formula  space group  method  remark  top optical phonon [cm⁻¹]
Zn2CdSeO6  C2/c  ML-r2SCAN+U  without LO-TO splitting  741
C12H14CuN4O5  C2  ML-r2SCAN+rVV10  without LO-TO splitting  3600
Ag4SnGeSe6  R3m  ML-r2SCAN meta-GGA  without LO-TO splitting  271
CaAu2O4  I4_1/a  ML-r2SCANh  without LO-TO splitting  654
Cs2S2O6  P6_3mc  ML-r2SCAN meta-GGA  without LO-TO splitting  1241
Mg3GeO5  P-1  ML-r2SCAN meta-GGA  without LO-TO splitting  807
NH4MnAs3S6  R3  ML-r2SCAN meta-GGA  without LO-TO splitting  3319
Cd2In2O5  R3m  ML-r2SCAN meta-GGA  without LO-TO splitting  621
LiTaSF4  Pna21  ML-r2SCAN meta-GGA  without LO-TO splitting  752
C16H18Se2  P2_1  ML-r2SCAN+rVV10  without LO-TO splitting  3149
BaCa3Cd4Se8  P1  ML-r2SCAN+rVV10  without LO-TO splitting  240
CaCoF6  R-3  ML-PBEsol+U  without LO-TO splitting  616
Na3InGa2H6  Pnma  ML-r2SCAN meta-GGA  without LO-TO splitting  1723
Sn10Ir3Pt2  Pmc21  ML-r2SCAN meta-GGA  without LO-TO splitting  204
Ti4V4Re2O25  P-1  ML-r2SCANh  without LO-TO splitting  1100
ordered Zn1.25Mg0.75F3  P-6m2  ML-r2SCAN meta-GGA  without LO-TO splitting  518